Predictions of a model fitted to DFT for known or invented materials.

With ML-r2SCAN, we obtain for LaAg₃S₅ [#49] a ΘD of 228 K.
With ML-r2SCAN, we obtain for Ti₅Sc₂Sn [#139] an absorption cross section per unit volume of a small sphere in water from 400 to 700 nm of 16.4 μm²/μm³.
Calculations on Li3NbTe2Se2 [Cmm2] (at 300 K) with ML-r²SCAN+rVV10 yield a percentage contribution of tunneling to thermal conductivity of 3.7.
With ML-r2SCAN, we obtain for Y₁₅In₇Ge [#124] a maximum phonon gap of 3 cm^-1.
With ML-r²SCAN+rVV10, we obtain for Sr₄ZnInAg₂Rh [#6] an absorption cross section per unit volume of a small sphere in water from 700 to 1350 nm of 7.40 μm²/μm³.
Calculations on BaSr₂Ni [#99] with ML-r2SCAN yield a single-crystal elastic constant C11 of 31 GPa.
Calculations on Hf₄Mn [#87] with ML-r2SCAN yield a product of resistivity and electron mean free path along the most favourable axis of 10.5 ×10⁻¹⁶ Ω m².
With ML-r2SCAN, we obtain for Mg₃Sc₂In₇IrAu [#46] a single-crystal elastic constant C33 of 111 GPa.
Calculations on LiSr₂RhF₈ [#65] with ML-r²SCAN + spin-orbit coupling yield a spin splitting ΔEVB of 0.00 meV.
Calculations on Mg2NaRuF8 [Cmmm] with ML-r²SCAN shifted to the HSE06 gap yield a RI at 589 nm of 1.51.
With ML-r²SCAN+rVV10, we obtain for Sc₂GeO₄ [#62] (temp. 300 K) a percentage contribution of tunneling to thermal conductivity of 11.7.
With ML-r²SCAN+rVV10 shifted to the HSE06 gap, we obtain for C₈H₁₆Cl₂O₂Pt [#15] a coefficient of direct absorption for 589 nm light of 0.0 per μm.